Values estimated by a neural network for known or invented materials (not first-principles results)

With ML-r²SCAN+rVV10 with HSE06 band edges, we obtain for cubic LaPd₃(110) on top of cubic SrZrO₃(110) (remark: this method failed a lab check) a φ_Bn of 1.23 eV. Calculations on fcc Au(111) on top of rhombohedral KHoS₂(0001) with ML-r²SCAN+rVV10 with HSE06 band edges (remark: this method failed a lab check; 4f levels left out) yield a φ_Bn of 2.98 eV. With ML-r²SCAN+rVV10 with HSE06 band edges, we obtain for Cmcm Hf3AlN(001) on R-3m YOF(0001) (remark: this method failed a lab check) a φ_Bn of 1.68 eV. Calculations on hexagonal WC(101̄1) on top of cubic RbI(100) with ML-r²SCAN+rVV10 with HSE06 band edges (remark: this method failed a lab check) yield a φ_Bn of 1.09 eV. With ML-r²SCAN+rVV10 with HSE06 band edges, we obtain for tetragonal YSi₂(001) on top of tetragonal Ba₃In₂O₆(001) (remark: this method failed a lab check) a φ_Bn of -0.36 eV. With ML-r²SCAN+rVV10 with HSE06 band edges, we obtain for hcp Er(0001) on top of zircon-type ZrSiO₄(110) (remark: this method failed a lab check; 4f levels left out) a φ_Bn of 1.18 eV. With ML-r²SCAN+rVV10 with HSE06 band edges, we obtain for Im-3m Nb(111) on Pn-3m SiC2N4(100) (remark: this method failed a lab check) a φ_Bn of 2.67 eV. Calculations on cubic SrMg(110) on top of TiO₂(100) (P4₂/mnm) with ML-r²SCAN+rVV10 with HSE06 band edges (remark: this method failed a lab check) yield a φ_Bn of 0.44 eV. With ML-r²SCAN+rVV10 with HSE06 band edges, we obtain for fcc Pt(110) on top of cubic NaBr(100) (remark: this method failed a lab check) a φ_Bn of 2.17 eV. With ML-r²SCAN+rVV10 with HSE06 band edges, we obtain for P42/n Nb3Si(100) on Fm-3m MgO(100) (remark: this method failed a lab check) a φ_Bn of 2.41 eV. Calculations on rhombohedral Sb(0001) on top of cubic BaSe(100) with ML-r²SCAN+rVV10 with HSE06 band edges (remark: this method failed a lab check) yield a φ_Bn of 1.64 eV. With ML-r²SCAN+rVV10 with HSE06 band edges, we obtain for fcc Cu(100) on top of cubic PbS(100) (remark: this method failed a lab check) a φ_Bn of -0.22 eV. Calculations on hexagonal Cd(101̄0) on top of rock-salt LiF(100) with ML-r²SCAN+rVV10 with HSE06 band edges (remark: this method failed a lab check) yield a φ_Bn of 5.46 eV. With ML-r²SCAN+rVV10 with HSE06 band edges, we obtain for hexagonal Tb(101̄0) on top of tetragonal MgF₂(100) (remark: this method failed a lab check; 4f levels left out) a φ_Bn of 1.81 eV. Calculations on tetragonal Ta₃B₂(110) on top of zircon-type HfSiO₄(110) with ML-r²SCAN+rVV10 with HSE06 band edges (remark: this method failed a lab check) yield a φ_Bn of 2.20 eV. Calculations on orthorhombic IrSi(011) on top of zinc-blende AlSb(110) with ML-r²SCAN+rVV10 with HSE06 band edges (remark: this method failed a lab check) yield a φ_Bn of 1.03 eV. Calculations on cubic ZrIr₃(110) on top of rhombohedral Ag₃AsSe₃(112̄0) with ML-r²SCAN+rVV10 with HSE06 band edges (remark: this method failed a lab check) yield a φ_Bn of 1.08 eV. With ML-r²SCAN+rVV10 with HSE06 band edges, we obtain for tetragonal CoPt(001) on top of cubic AlAs(100) (remark: this method failed a lab check) a φ_Bn of 1.25 eV. Calculations on hexagonal NbSe₂(0001) on top of tetragonal Ca₂ZnN₂(001) with ML-r²SCAN+rVV10 with HSE06 band edges (remark: this method failed a lab check) yield a φ_Bn of 1.24 eV. With ML-r²SCAN+rVV10 with HSE06 band edges, we obtain for hexagonal WC(101̄1) on top of monoclinic Y₂Si₂O₇(110) (remark: this method failed a lab check) a φ_Bn of 1.88 eV. With ML-r²SCAN+rVV10 with HSE06 band edges, we obtain for cubic LiZn(110) on top of rhombohedral Al₂O₃(0001), lattice match 3 (remark: this method failed a lab check) a φ_Bn of 3.67 eV. Calculations on P4/mbm Nb3Si2(110) on P63mc GaN(10-10) with ML-r²SCAN+rVV10 with HSE06 band edges (remark: this method failed a lab check) yield a φ_Bn of 0.96 eV. With ML-r²SCAN+rVV10 with HSE06 band edges, we obtain for fcc Co(100) on top of orthorhombic MoO₃(100) (remark: this method failed a lab check) a φ_Bn of 0.25 eV. With ML-r²SCAN+rVV10 with HSE06 band edges, we obtain for fcc Ag(110) on top of hexagonal MnTe(0001), lattice match 3 (remark: this method failed a lab check) a φ_Bn of 0.73 eV. Calculations on cubic BaMoO₃(111) on top of hexagonal AlN(0001)A with ML-r²SCAN+rVV10 with HSE06 band edges (remark: this method failed a lab check) yield a φ_Bn of 2.83 eV. Calculations on orthorhombic TiGe₂(111) on top of hexagonal MoTe₂(0001) with ML-r²SCAN+rVV10 with HSE06 band edges (remark: this method failed a lab check) yield a φ_Bn of 0.45 eV. Calculations on P63/mmc Nb2GaC(10-10) on R-3m CaGeN2(01-12) with ML-r²SCAN+rVV10 with HSE06 band edges (remark: this method failed a lab check) yield a φ_Bn of 1.08 eV. With ML-r²SCAN+rVV10 with HSE06 band edges, we obtain for cubic Ca(100) on top of trigonal La₂O₃(011̄1) (remark: this method failed a lab check) a φ_Bn of 0.83 eV. With ML-r²SCAN+rVV10 with HSE06 band edges, we obtain for B2 PrMg(111) on top of cubic K₂O(111) (remark: this method failed a lab check; 4f levels left out) a φ_Bn of 0.34 eV. With ML-r²SCAN+rVV10 with HSE06 band edges, we obtain for cubic Ni₃Ge(100) on top of X₁-La₂SiO₅(101̄) (remark: this method failed a lab check) a φ_Bn of 2.74 eV. Calculations on cubic PtAl(111) on top of cubic Cs₂SnCl₆(111) with ML-r²SCAN+rVV10 with HSE06 band edges (remark: this method failed a lab check) yield a φ_Bn of 0.26 eV. Calculations on Im-3m Nb(110) on F-43m CdS(100) with ML-r²SCAN+rVV10 with HSE06 band edges (remark: this method failed a lab check) yield a φ_Bn of 0.44 eV.